Learned estimates of DFT results for materials that may not exist:

Calculations on a neutral vacancy on the O sublattice (V_O) in C₂₀H₂₄LiN₁₈O₈ in P-1 (at the O-rich extreme) with ML-r²SCAN+rVV10 yield an E_f of 1.00 eV.
With ML-r²SCAN+rVV10, we obtain for the zinc(0001)–Ta-terminated tantalum diboride (0001) (aluminium diboride type) interface (remark: this method failed a lab check) a work of separation (WoS) of 3.49 J/m^2.
Calculations on a film of magnesium bromide (0001) (P-3m1) on potassium telluride (111) (Fm-3m) with ML-r²SCAN+rVV10 with HSE06 band edges yield a band offset VBM(MgBr₂) − VBM(K₂Te) of -4.03 eV.
Calculations on Cu₂BiF₈ in I222 with ML-r²SCAN+U+rVV10 yield a Drude plasma energy ħΩ_p of 0.96 eV.
With ML-r2SCAN, we obtain for Mo₂Ti₅Ba₃As₇ in C2/m a predicted energy band gap of 0.00 eV.
With ML-r²SCAN+U, we obtain for V₂MgO₄ in I4₁/amd (remark: without LO-TO splitting) a maximum zone-center phonon frequency (no LO-TO splitting) of 668 1/cm.
With ML-r2SCAN, we obtain for a MgLi₃H₇(100) slab in P1 a surface energy of 0.35 J/m^2.
With ML-HSE06+SOC, we obtain for In0.6875Al0.1875Ga0.125As0.6875P0.3125/In0.9375Ga0.0625P on In0.375Ga0.625As(001) (remark: this method failed a lab check) a band offset CBM(In₀.₉₃₇₅Ga₀.₀₆₂₅P) − CBM(In₀.₆₈₇₅Al₀.₁₈₇₅Ga₀.₁₂₅As₀.₆₈₇₅P₀.₃₁₂₅) of 0.03 eV.
Calculations on non-crystalline Hf₀.₈₁Zr₀.₁₉O₀.₈₅₈N₀.₇₆₁ with ML-r²SCAN with HSE06's shift (remark: a learned potential made the glass; this method failed a lab check) yield a predicted optical band gap Eg from the Tauc plot of 3.18 eV.
Calculations on BiMg2AsO6 in I23 with ML-r2SCAN yield an effective mass of electrons of 0.95 m₀.
Calculations on Tl₂La₂Si₃ in C2/m with ML-r²SCAN, quasi-harmonic to first order yield a mean linear thermal expansion coefficient at 300 K from r2SCAN of 14.2 10⁻⁶/K.
With ML-r²SCAN+rVV10, we obtain for F-43m GaSb(110) on P21/c As2Se3(010) (remark: this method failed a lab check) a work of interfacial separation of 0.30 J/m^2.